Estimated by a model fitted to DFT

TiN, Ta_N with a neighbouring V_N, rock-salt; ML-estimated r2SCAN; activation energy for migration: 3.82 eV
HfZrO4 (Pc), Be on Zr's site next to interstitial Cr, an ordered alloy; surrogate HSE06 (remark: shallow levels aren't counted); transition level above valence band (+1/0): 2.83 eV
zinc-blende GaAs, complex of a Fe_Ga substitution and a vacant Ga site; surrogate HSE06; energy lowering upon pairing, Fe_Ga(0) + v_Ga(0) → Fe_Ga–v_Ga(0): 0.26 eV
ceria (CeO2) (Fm-3m), Al_Ce-Cl_O complex; estimated HSE06; binding energy (positive if they attract) (between neutral defects): 3.95 eV
quartz (SiO2) (P3221), N substituting for O in the first coordination shell of O at an interstitial site; surrogate HSE06; complex binding energy, N_O(+1) + O_i(0) → N_O–O_i(+1): 2.53 eV
MoS2, interstitial P atoms in the +3 charge state, bulk 2H; estimated r2SCAN; migration barrier: 1.35 eV
monoclinic HfO2 (P21/c), Lu on Hf's site next to interstitial N; ML-estimated HSE06; binding energy for Lu_Hf(-1) + N_i(+2) → Lu_Hf–N_i(+1): 0.8 eV
bixbyite In2O3, one Cu atom in an interstitial position adjacent to interstitial Co; ML-estimated HSE06; binding energy, neutral complex from neutral partners: 0.07 eV
zircon-type ZrSiO4, Li occupying one Si site and the Zr monovacancy on neighbouring sites; surrogate HSE06 (remark: shallow levels aren't counted); transition level above valence band (-3/-5): 2.82 eV
TiO2, Ni substituting Ti and migrating via a Ti vacancy in the +2 charge state, anatase; surrogate r2SCAN; hopping barrier for long-range diffusion: 2.4 eV
ZnSe, Co_i^+2, zinc-blende; ML-estimated r2SCAN; energy barrier for diffusion (excluding formation): 0.43 eV
β-Ga2O3, substitutional indium on the gallium sublattice paired with scandium substituting for gallium; ML-estimated HSE06; binding energy (positive if they attract) (In_Ga(0) + Sc_Ga(0) → In_Ga–Sc_Ga(0)): 0.01 eV